Rh5Au2Zn (space group I4/mmm)
functional: ML-r2SCAN meta-GGA
plasmonic quality −ε1/ε2 at 633 nm: 0.81

Fm-3m Au(100)/Fm-3m PbSe(100) interface
functional: ML-r2SCAN+rVV10 with HSE06 band edges
remark: this method failed a lab check
hole barrier: 0.33 eV